Surrogate-model predictions

2H-MoS2 (space group P63/mmc), vacancy of Mo next to interstitial Cu / estimated DFT-HSE06 / E$_{bind}$ (energy released on pairing) for $\mathrm{V_{Mo}}^{1-}$ + $\mathrm{Cu_{i}}^{1+}$ -> ($\mathrm{V_{Mo}}$–$\mathrm{Cu_{i}}$)$^{0}$: 1.36 eV